These calculated values have been blurred a little, so none is exact

{"compound": "diamond (C)", "system": "1NN complex of Al occupying one C site with the Al_C substitutional defect", "method": "approximate HSE06", "binding energy with the Fermi level at mid-gap [eV]": -0.81}
{"compound": "monoclinic HfO2", "system": "nearest-neighbor pair of niobium at a hafnium site and magnesium on the hafnium site", "method": "approximate HSE06", "binding energy (positive if they attract) (Fermi level at the conduction band's bottom) [eV]": -0.28}
{"compound": "alpha-Al2O3", "system": "magnesium in place of one aluminum atom paired with a nitrogen atom occupying an oxygen site", "method": "approximate HSE06", "remark": "Mg_Al–N_O(-2) is lower with its parts further apart", "binding energy for Mg_Al(-1) + N_O(-1) → Mg_Al–N_O(-2) [eV]": -1.3}
{"compound": "4H-SiC", "system": "Si substituting for C directly beside C on the Si sublattice", "method": "approximate HSE06", "binding energy (positive if they attract) (C_Si(0) + Si_C(0) → C_Si–Si_C(0)) [eV]": 2.19}